Estimates, from a fitted model

# ML-estimated energy gap [eV]
AgKO₃: 1.9
BaFe₁.₇₉S₀.₂Se₂.₈: 0.23
Ba₂PrInSe₅: 2.2
CoI0.06Br1.94: 3.7
triclinic Bi₂Sr₃PtO₈ [P1̄]: 1.9
Na₂ReH₉: 5.4
CsSnCl₁.₆Br₁.₄: 2.3
BaC₀.₉₉In₀.₀₁O₃: 5.9